Surrogate-model predictions

Compound  Space group  System  Theory  Remark  Result
polar orthorhombic HfO2  -  nearest-neighbor pair of interstitial iron and lutetium at a hafnium site  ML-predicted HSE06  -  energy lowering upon pairing, Lu_Hf(-1) + Fe_i(+4) → Lu_Hf–Fe_i(+3) 0.96 eV
β-Ga2O3  -  In_Ga-Re_Ga complex  ML-predicted HSE06  -  binding energy for In_Ga(0) + Re_Ga(+2) → In_Ga–Re_Ga(+2) -0.01 eV
zinc-blende BN  -  Zr at a site normally held by B and the Cl_N substitutional defect side by side  ML-estimated HSE06  shallow levels aren't counted  +1/0 ionization level above the VBM 5.3 eV
θ-Al2O3  -  1NN complex of the Be interstitial with N substituting for O  ML-HSE06  -  charge-neutral pair binding energy 3.16 eV
zinc-blende InP  -  Sn atom occupying an In site paired with an extra, interstitial N atom  ML-predicted HSE06  -  binding energy associated with Sn_In(+1) + N_i(+1) → Sn_In–N_i(+2) -0.22 eV
α-quartz SiO2  -  interstitial Na and Ca on the Si sublattice side by side  ML-HSE06  -  pair binding energy at total charge +1 1.09 eV
wurtzite BeO  P63mc  Be vacancy next to a single Ca atom replacing Be  surrogate HSE06  -  pair binding energy (Ca_Be(0) + v_Be(-1) → Ca_Be–v_Be(-1)) 1.2 eV
fluorite CeO2  -  Mg on Ce's site next to Mn on Ce's site  ML-HSE06  -  association energy for Mg_Ce(-2) + Mn_Ce(-3) → Mg_Ce–Mn_Ce(-5) -0.43 eV